# Approximate values from a learned model for materials that may not exist (not first-principles results)

NiOsF6 (space group R-3) / ML-r²SCAN+U and HSE06 / electronic permittivity: 2.7
a-Ga0.6La0.4O1.5 deposited on tungsten diselenide monolayer / ML-r²SCAN with hybrid band edges (remark: a learned potential made the glass; this method failed a lab check) / electron barrier: 1.4 eV
YCu5Mn7 (space group Imm2) / ML-r²SCAN / plasma frequency: 2.0 eV
HfNi4Ga (space group P-42m) / ML-r²SCAN / estimated band gap: 0.0 eV
Mg2ZrMoTe8 (space group Imm2) / ML-vdW-DF3-opt2 / estimated band gap: 0.0 eV
C2H5N5 (space group P2_1/c), C interstitial / ML-HSE (remark: further charges may be stable) / transition level above valence band (+1/0): 1.9 eV
BaAlGe (space group Cmc2_1) / ML-r²SCAN (remark: without LO-TO splitting) / top optical phonon: 333 cm-1
a-SiO2/(Tc,P)Ox/a-HfO2 (Tc:P = 50:50 in the interlayer) / ML-r²SCAN (remark: a learned potential made the glass; this method failed a lab check; the HfO2 is largely crystalline) / threshold shift: -0.33 V